MgSe [F-43m], Se migration by the vacancy mechanism, charge: -2, path: the easiest
functional: ML-r2SCAN on a learned potential's paths
activation energy for migration: 1.34 eV